ML-r²SCAN gives orthorhombic Bi2Ga2In2O9 (Pbam, No. 55) (at a temperature of 300 K) a C_V/V of 2.3 MJ/(m³ K). ML-r²SCAN gives hexagonal AlBBaF2O3 (P-62c, No. 190) (at a temperature of 300 K) a C_V/V of 2.3 MJ/(m³ K). ML-r2SCAN+rVV10 predicts that monoclinic FeK12Mn3P8 (C2/c, No. 15) (at a temperature of 300 K) has a C_V/V of 1.4 MJ/(m³ K). ML-r2SCAN+rVV10 predicts that rhombohedral IrK4Rh3S8 (R-3m, No. 166) (at a temperature of 300 K) has a C_V/V of 1.9 MJ/(m³ K). ML-r2SCAN+rVV10 predicts that rhombohedral La3Rb3S8U (R-3m, No. 166) (at a temperature of 300 K) has a C_V/V of 1.2 MJ/(m³ K). ML-r²SCAN predicts that orthorhombic BiNbO4 (Cmmm, No. 65) (at a temperature of 300 K) has a C_V/V of 2.4 MJ/(m³ K). ML-r2SCAN+rVV10 predicts that Ba3Na6AlCuTe8 (I-42d) (at 300 K) has a C_V/V of 1.2 MJ/(m³ K). ML-r2SCAN+U predicts that monoclinic Cr6Gd8LaO24Y (C2/m, No. 12) (at a temperature of 300 K) has a C_V/V of 2.7 MJ/(m³ K). ML-r²SCAN gives monoclinic As4O3Rb12S9 (Cc, No. 9) (at a temperature of 300 K) a C_V/V of 1.2 MJ/(m³ K). ML-r2SCAN+rVV10 gives Zn5Te4S (I-4) (at 300 K) a C_V/V of 1.5 MJ/(m³ K). ML-r²SCAN predicts that tetragonal O8PPb2V (I-4m2, No. 119) (at a temperature of 300 K) has a C_V/V of 2.1 MJ/(m³ K). ML-r²SCAN gives trigonal Fe2MgO6 (P321, No. 150) (at a temperature of 300 K) a C_V/V of 3.2 MJ/(m³ K). ML-r²SCAN gives Rb2CaAl8Si4CO24 (P6322) (at 300 K) a C_V/V of 2.3 MJ/(m³ K). ML-r2SCAN+rVV10 predicts that CsLuZnTe3 (Cmcm) (at 300 K) has a C_V/V of 1.2 MJ/(m³ K). ML-r2SCAN+U gives Ba2Mn(BO3)2 (C2/m) (at 300 K) a C_V/V of 2.2 MJ/(m³ K). ML-r²SCAN gives cubic Al4BLiO8 (F-43m, No. 216) (at a temperature of 300 K) a C_V/V of 3.0 MJ/(m³ K). ML-r2SCAN+U predicts that rhombohedral Cr2O4Si (R-3, No. 148) (at a temperature of 300 K) has a C_V/V of 2.6 MJ/(m³ K). ML-r²SCAN predicts that Sr2BeCu4Si2O9 (P-1) (at 300 K) has a C_V/V of 2.4 MJ/(m³ K). ML-r²SCAN predicts that orthorhombic Hf7MnO16 (Ccce, No. 68) (at a temperature of 300 K) has a C_V/V of 2.8 MJ/(m³ K). ML-r²SCAN gives monoclinic Cu2GeS3SeZn (Cm, No. 8) (at a temperature of 300 K) a C_V/V of 2.0 MJ/(m³ K). ML-r2SCAN+rVV10 gives monoclinic CdCl6Sr2 (P2_1/c, No. 14) (at a temperature of 300 K) a C_V/V of 1.5 MJ/(m³ K). ML-r²SCAN gives triclinic ClGd2I2N (P-1, No. 2) (at a temperature of 300 K) a C_V/V of 1.3 MJ/(m³ K). ML-r²SCAN predicts that orthorhombic CuInLa2O5 (Pnma, No. 62) (at a temperature of 300 K) has a C_V/V of 2.3 MJ/(m³ K). ML-r²SCAN predicts that K2RuAu2Se3O4 (P1) (at 300 K) has a C_V/V of 1.7 MJ/(m³ K). ML-r²SCAN gives monoclinic La2O12Se3 (C2/c, No. 15) (at a temperature of 300 K) a C_V/V of 1.9 MJ/(m³ K). ML-r2SCAN+rVV10 predicts that cubic Ba6Se8Zr (Fm-3m, No. 225) (at a temperature of 300 K) has a C_V/V of 1.1 MJ/(m³ K). ML-r²SCAN gives hexagonal In6S8WZn (P6_3mc, No. 186) (at a temperature of 300 K) a C_V/V of 1.5 MJ/(m³ K). ML-r2SCAN+rVV10 predicts that K2Si2S5 (C2/c) (at 300 K) has a C_V/V of 1.4 MJ/(m³ K). ML-r2SCAN+rVV10 predicts that KCa2AtO6 (R3) (at 300 K) has a C_V/V of 2.2 MJ/(m³ K). ML-r²SCAN predicts that monoclinic CoGe2Li4S7 (C2, No. 5) (at a temperature of 300 K) has a C_V/V of 1.8 MJ/(m³ K). ML-r2SCAN+rVV10 predicts that orthorhombic AsBaCaMgSb (Cmc2_1, No. 36) (at a temperature of 300 K) has a C_V/V of 1.3 MJ/(m³ K). ML-r2SCAN+U gives V2GeO4 (Pnma) (at 300 K) a C_V/V of 2.7 MJ/(m³ K).